Output of a DFT surrogate

## BiOCl(001)/PtS(110) interface
ML-r2SCAN+rVV10 results
remark: this method failed a lab check
work of separation: 0.4 J/m²

## hexagonal BN(0001)/HfSe3(101) interface
ML-r2SCAN+rVV10 results
remark: this method failed a lab check
work of separation: 0.3 J/m²

## ZrTe(10-11)/NiSi3P4(102) interface
ML-r2SCAN+rVV10 results
remark: this method failed a lab check
work of separation: 2.2 J/m²

## GaS(0001)/Na3P(10-11) interface, fit 3
ML-r2SCAN+rVV10 results
remark: this method failed a lab check
work of separation: 0.3 J/m²